Machine-learning estimates, not calculations

Calculations on tetragonal TaP(101) covered by orthorhombic HfTe5(010) with ML-r2SCAN+rVV10 yield a work of separation (WoS) of 0.8 J m-2.
With ML-r2SCAN+rVV10, we obtain for hexagonal NiAs(10-11) covered by hexagonal close-packed Lu(10-11) a work of separation (WoS) of 3.9 J m-2.
With ML-r2SCAN+rVV10, we obtain for P6/mmm ThNi2(10-11) on C2 Ni5Ge3(110) a work of separation (WoS) of 3.2 J m-2.
With ML-r2SCAN+rVV10, we obtain for 4H-CdBr2(0001) covered by trigonal Co2AlSi2(0001) (remark: this method failed a lab check: work of separation) a work of separation (WoS) of 0.3 J m-2.
With ML-r2SCAN+rVV10, we obtain for rhombohedral YOF(01-12) covered by orthorhombic AuSn4(001) (remark: this method failed a lab check: work of separation) a work of separation (WoS) of 0.5 J m-2.
Calculations on trigonal Ta2C(0001) covered by cubic Ir(100) with ML-r2SCAN+rVV10 yield a work of separation (WoS) of 7.5 J m-2.
With ML-r2SCAN+rVV10, we obtain for t-HfO2(001) covered by cubic Co2MnGa(100) (remark: this method failed a lab check: work of separation) a work of separation (WoS) of 1.7 J m-2.
Calculations on hexagonal LaGa2(10-11) covered by CsCl-type TiTc(100) with ML-r2SCAN+rVV10 yield a work of separation (WoS) of 3.3 J m-2.